{"formula": "HfTe3O8", "sg": "C2/m", "xc": "ML-r2SCAN", "shear modulus [GPa]": 36.9}
{"formula": "In0.5Al0.125Ga0.375As/CdS on InAs(001)", "xc": "ML-HSE06 + spin-orbit coupling", "remark": "this method failed a lab check", "electron barrier from the first layer into the second [eV]": 0.15}
{"formula": "a-SiO₂ covered by Be₃Ta", "xc": "ML-r2SCAN", "remark": "a learned potential made the glass", "unrelaxed work of separation [J/m²]": 2.27}
{"formula": "Sn2W8Se13S16", "sg": "P-1", "xc": "ML-HSE06", "predicted band gap [eV]": 1.16}
{"formula": "TaW₂C₂N", "sg": "#38", "xc": "ML-r2SCAN", "formation energy [eV/atom]": -0.49}
{"formula": "film of hexagonal NbN(101̄0) on cubic ZnS(110)", "xc": "ML-r2SCAN+rVV10 with HSE06 band edges", "remark": "this method failed a lab check", "electron barrier [eV]": 2.16}
{"formula": "Ti(0001) on an AlPO₄(101̄2) substrate", "xc": "ML-r2SCAN+rVV10 with HSE06 band edges", "electron barrier [eV]": 2.63}
{"formula": "Fe(110) on MgGa2O4(001) (spinel structure)", "xc": "ML-r2SCAN+rVV10", "remark": "this method failed a lab check", "work of separation [J/m²]": 1.23}